Machine-learning estimates, not calculations

monoclinic hafnia, O–Li complex (O_{i}–Li_{i}) | estimated DFT-HSE06 | complex binding energy for EF = Ev + Eg/2 (> 0 is attractive): 0.98 eV
diamond-cubic germanium (Fd-3m), Te–Pt complex (Te_{Ge}–Pt_{Ge}) | ML-predicted DFT-HSE06 | complex binding energy for Pt_{Ge}^{-} + Te_{Ge}^{2+} → (Pt_{Ge}–Te_{Ge})^{+} (> 0 is attractive): 0.99 eV
low quartz (silicon dioxide), K–Na complex (K_{i}–Na_{Si}) | surrogate DFT-HSE06 (remark: shallow levels aren't counted) | (0/-) CTL above the VBM: 2.7 eV
beta-gallium(III) oxide (C2/m), Y–C complex (Y_{Ga}–C_{O}) | ML-predicted DFT-HSE06 | complex binding energy for C_{O}^{-} + Y_{Ga}^{0} → (C_{O}–Y_{Ga})^{-} (> 0 is attractive): -0.65 eV
orthorhombic yttrium trifluoride, S interstitial migration, +2 charge state | ML-estimated DFT-r2SCAN | migration barrier: 1.26 eV
α-gallium(III) nitride, Si–In complex (Si_{N}–In_{Ga}) | estimated DFT-HSE06 | complex binding energy for neutral pair from neutral constituents (> 0 is attractive): 0.07 eV
monoclinic zirconium dioxide (P21/c), I–C complex (I_{O}–C_{O}) | ML-predicted DFT-HSE06 (remark: shallow levels aren't counted) | (-/3-) CTL above the VBM: 5.06 eV
orthorhombic disilicon dinitride oxide, Sn interstitial migration, neutral | ML-predicted DFT-r2SCAN | migration barrier: 0.85 eV
bixbyite In2O3 (Ia-3), N on O's site next to Re on In's site | estimated DFT-HSE06 (remark: shallow levels aren't counted) | (3+/2+) CTL above the VBM: 1.91 eV
beta-silicon nitride, Sn–C complex (Sn_{Si}–C_{Si}) | surrogate DFT-HSE06 (remark: shallow levels aren't counted) | (0/2-) CTL above the VBM: 3.95 eV
cubic Y2O3 (Ia-3), K on Y's site next to Zn on Y's site | ML-DFT-HSE06 | complex binding energy for K_{Y}^{0} + Zn_{Y}^{+} → (K_{Y}–Zn_{Y})^{+} (> 0 is attractive): 1.41 eV
hafnon (hafnium orthosilicate), Be–Ba complex (Be_{Hf}–Ba_{Hf}) | ML-predicted DFT-HSE06 (remark: shallow levels aren't counted) | (3-/4-) CTL above the VBM: 2.98 eV